Predictions of a model fitted to DFT for real and hypothetical materials (not first-principles results)

ML-r2SCAN+U shifted to the HSE06 gap run on Ti2PbTeO8 in Pmmm, No. 47 finished: E_onset (direct absorption, α = 10/μm) = 4.2 eV
ML-HSE06 hybrid DFT run on WMoS4 in Cmm2, interstitial H (remark: further charges may be stable) finished: trap depth E_c − E_t (+1/0) = 0.6 eV
ML-r2SCAN+U run on BaCoO3 in R3, No. 146, at T = 300 K finished: thermal-conductivity-weighted median phonon lifetime = 9 ps
ML-r2SCAN+rVV10 shifted to the HSE06 gap run on Li3PaI7 in Cm, No. 8 finished: E_onset (direct absorption, α = 1/μm) = 3.9 eV
ML-r2SCAN + SOC run on Rb4Au2SiSb in Amm2, No. 38 finished: k-linear conduction-band spin-splitting coefficient = 0.177 eV Å
ML-r2SCAN meta-GGA run on Ta3W in Fm-3m finished: λ × ρ_0 = 5.2 ×10⁻¹⁶ Ω m²
ML-r2SCAN meta-GGA run on VCo6Mg5 in Cmmm, No. 65 finished: N(E_F) = 0.51 per eV per atom
ML-r2SCAN + SOC run on Si24H38V4I6N4O4 in P-1, No. 2 finished: r2SCAN-calculated gap including spin-orbit effects = 1.1 eV
ML-r2SCAN+rVV10 run on fcc copper(100) on fcc copper(111), coincidence cell 4 finished: closest atomic contact across the interface = 2.4 Å
ML-r2SCAN+U run on CuMn2O6 in R-3m, No. 166 finished: spin polarization P at the Fermi energy = 99 %
ML-r2SCAN meta-GGA run on Re2CuZn3Ge4 in P-4m2, No. 115 finished: visible transmittance T_vis at a film thickness of 10 nm = 23 %
ML-r2SCAN+U run on Ca2NbCrO6 in P21/c, No. 14 finished: VB1–VB2 splitting in the spin channel of the VBM = 0.02 eV
ML-r2SCAN+rVV10 run on LaSn4Te6 in P1 finished: N(E_F) = 0.32 per eV per atom
ML-r2SCAN meta-GGA run on Mn13Zn3 in P4/mmm, No. 123 finished: magnetization = 0.26 T
ML-r2SCAN meta-GGA run on Ca3Y2Ir2 in C2/m, No. 12 finished: E-modulus = 57 GPa
ML-r2SCAN meta-GGA run on Ca2YbWO4(BiO4) in Ibca, No. 73 finished: ΔE_f with SOC = -2.8 eV per atom
ML-r2SCAN meta-GGA run on Cu3Ni4BIr4 in Im-3m finished: logarithmic volume derivative of the magnetic moment = 3.4
ML-r2SCAN meta-GGA run on LaPt6Sc6 in Cm, No. 8 finished: maximum plasma frequency = 3.2 eV
ML-r2SCAN+rVV10 and HSE06 run on LiInOF2 in Pnma, No. 62 finished: reflectance in the transparent region below the gap = 0.062
ML-r2SCAN meta-GGA run on Ca2FeNi3Rh7 in R-3m finished: reflection dip wavelength λ_dip = 490 nm
ML-r2SCAN meta-GGA run on AgAlHf3O8 in P-1, No. 2, at T = 300 K finished: thermal-conductivity-weighted median phonon lifetime = 5 ps
ML-r2SCAN meta-GGA run on BaMgSi2O6 in C2/c, No. 15, at T = 300 K finished: anharmonic phonon line width in % of frequency (heat-capacity-weighted average) = 1.7
ML-r2SCAN meta-GGA run on Sc5Zn2Sn in I4/mcm, No. 140 finished: unscreened free-carrier plasma energy ħω_p = 1.9 eV
ML-r2SCAN+rVV10 shifted to the HSE06 gap run on ordered Ca0.5Ba0.5PbS2 in P2/m, No. 10 finished: real refractive index (589 nm) = 2.9
ML-r2SCAN+rVV10 shifted to the HSE06 gap run on CsHoSiS4 in P212121 finished: E_onset (direct absorption, α = 1/μm) = 4.2 eV
ML-r2SCAN+rVV10 run on bismuth(0001) on a barium fluoride (111) substrate (remark: this method failed a lab check) finished: Young–Dupré contact angle = 106 deg
ML-r2SCAN meta-GGA run on Ti2NbSb in P4/mmm, No. 123 finished: hyperbolic spectral bandwidth Δ(ħω) = 0.00 eV
ML-r2SCAN+U run on SiMn3(HSeO3)6(SeO3)2 in R-3 finished: logarithmic volume derivative of the magnetic moment = 0.0
ML-r2SCAN meta-GGA run on ordered Hf0.5Zr0.5GeO4 in I-4, No. 82 finished: stiffness coefficient c13 = 146 GPa
ML-r2SCAN meta-GGA run on Sr4Ir in I41/amd, No. 141 (remark: probably metallic, and in good metals electrons carry most of the heat) finished: minimum lattice thermal conductivity κ_min = 0.29 W m⁻¹ K⁻¹
ML-r2SCAN meta-GGA run on MgSn4 in I4/mmm finished: N(E_F) = 0.31 per eV per atom
ML-r2SCAN+rVV10 run on Bi4Se5S in R-3m finished: magnetization M = 0.00 Bohr magnetons per atom